Estimated by a model fitted to DFT

baddeleyite (ZrO2), Mo atom occupying a Zr site next to a Zr vacancy | ML-estimated HSE06 (remark: shallow levels aren't counted) | E_C − ε(+1/-2) 3.66 eV
HfSiO4 in I41/amd, Mg on Hf's site next to interstitial Cu | surrogate HSE06 (remark: shallow levels aren't counted) | distance of the -1/-3 level below the conduction band 0.53 eV